Surrogate-model predictions for known or invented materials (not simulated directly)

K$_{3}$LaBi$_{2}$Se$_{6}$ (110) surface (space group C2/m), from the bulk band edges
functional: ML-HSE06
ionization potential: 5.0 eV